Machine-learning estimates, not calculations

Calculations on P213 RuSi(110) on Pnma GdGaO3(100) with ML-predicted r²SCAN+rVV10 yield a work of separation of 1.54 J/m2.
With ML-predicted r²SCAN+rVV10, we obtain for a thorium diselenide (101)/cesium bromide (110) stack a work of separation of 0.19 J/m2.
Calculations on a nickel arsenide (10-10)/Ta5Ge3(110) stack with ML-predicted r²SCAN+rVV10 yield a work of separation of 3.23 J/m2.
With ML-predicted r²SCAN+rVV10, we obtain for a Nb5Se4(110)/lithium(110) stack a work of separation of 1.26 J/m2.
Calculations on a Mo3B2(110)/thorium monophosphide (100) stack with ML-predicted r²SCAN+rVV10 yield a work of separation of 2.83 J/m2.
Calculations on Fm-3m Au(100) on P4mm BaTiO3(110) with ML-predicted r²SCAN+rVV10 (remark: this method failed a lab check: work of separation) yield a work of separation of 0.77 J/m2.
Calculations on palladium(111) on top of gallium phosphate (01−12) with ML-predicted r²SCAN+rVV10 (remark: this method failed a lab check: a work of adhesion's change between two substrates) yield a work of separation of 1.01 J/m2.
Calculations on a ThRh3(100)/Al5C3N(0001) stack with ML-predicted r²SCAN+rVV10 (remark: this method failed a lab check: work of separation) yield a work of separation of 3.17 J/m2.
With ML-predicted r²SCAN+rVV10, we obtain for P213 PdGa(100) on P42/mnm TaO2(110) a work of separation of 1.19 J/m2.
With ML-predicted r²SCAN+rVV10, we obtain for a ZrRh3(100)/palladium diarsenide (100) stack a work of separation of 3.34 J/m2.
Calculations on an yttrium monosilicide (111)/RbLuO2(0001) stack with ML-predicted r²SCAN+rVV10 (remark: this method failed a lab check: work of separation) yield a work of separation of 0.3 J/m2.
With ML-predicted r²SCAN+rVV10, we obtain for an iron diphosphide (101)/YNiSb(100) stack a work of separation of 2.42 J/m2.
With ML-predicted r²SCAN+rVV10, we obtain for a bismuth(0001)/YPt3(110) stack a work of separation of 2.37 J/m2.
With ML-predicted r²SCAN+rVV10, we obtain for a ZrRu(110)/YPt2(110) stack a work of separation of 3.36 J/m2.
Calculations on yttrium(0001) on top of Al-ended Ti2AlN(0001) with ML-predicted r²SCAN+rVV10 (remark: this method has passed no lab check, and failed one on pairs that react) yield a work of separation of 2.78 J/m2.
Calculations on a Ni3Sn4(100)/Pd4Se(001) stack with ML-predicted r²SCAN+rVV10 yield a work of separation of 3.49 J/m2.
Calculations on a ruthenium aluminide (111)/barium orthotitanate (001) stack with ML-predicted r²SCAN+rVV10 (remark: this method failed a lab check: work of separation) yield a work of separation of 1.12 J/m2.
With ML-predicted r²SCAN+rVV10, we obtain for a sodium(110)/strontium chloride (110) stack (remark: this method failed a lab check: work of separation) a work of separation of 0.27 J/m2.
With ML-predicted r²SCAN+rVV10, we obtain for Y(0001) on Sc-ended ScB2(0001) (aluminium diboride structure) (remark: this method has passed no lab check, and failed one on pairs that react) a work of separation of 2.37 J/m2.
Calculations on hafnium(0001) on top of tetragonal zirconia-type zirconia(101) with ML-predicted r²SCAN+rVV10 (remark: this method failed a lab check: a work of adhesion's change between two substrates) yield a work of separation of 2.35 J/m2.
Calculations on silver(001) on top of rutile-type silica(110) with ML-predicted r²SCAN+rVV10 (remark: this method failed a lab check: a work of adhesion's change between two substrates) yield a work of separation of 0.76 J/m2.
Calculations on a cadmium oxide (100)/magnesium oxide (100) stack with ML-predicted r²SCAN+rVV10 yield a work of separation of 0.79 J/m2.
With ML-predicted r²SCAN+rVV10, we obtain for a vanadium(110)/BaCu2Se2(001) stack (remark: this method failed a lab check: work of separation) a work of separation of 3.26 J/m2.
With ML-predicted r²SCAN+rVV10, we obtain for a Sc3InN(110)/pentatantalum trisilicide (110) stack a work of separation of 2.57 J/m2.
With ML-predicted r²SCAN+rVV10, we obtain for a Nb3Se4(10-10)/strontium oxide (100) stack (remark: this method failed a lab check: work of separation) a work of separation of 0.86 J/m2.
With ML-predicted r²SCAN+rVV10, we obtain for a dimolybdenum carbide (101)/magnesium orthosilicate (100) stack (remark: this method failed a lab check: work of separation) a work of separation of 1.62 J/m2.
Calculations on Fd-3m ZrW2(110) on P212121 BaSiO3(001) with ML-predicted r²SCAN+rVV10 (remark: this method failed a lab check: work of separation) yield a work of separation of 1.2 J/m2.
With ML-predicted r²SCAN+rVV10, we obtain for a lithium(110)/TiRu(111) stack a work of separation of 2.59 J/m2.
With ML-predicted r²SCAN+rVV10, we obtain for a sodium(110)/lead iodide (0001) [4H polytype] stack (remark: this method failed a lab check: work of separation) a work of separation of 0.21 J/m2.
With ML-predicted r²SCAN+rVV10, we obtain for a silver(111)/V6C5(0001) stack a work of separation of 2.78 J/m2.
Calculations on an IrGe4(0001)/Mo3Ga(111) stack with ML-predicted r²SCAN+rVV10 yield a work of separation of 3.95 J/m2.
With ML-predicted r²SCAN+rVV10, we obtain for P4/mmm CoPt(001) on P63/mmc Mg(0001) a work of separation of 3.49 J/m2.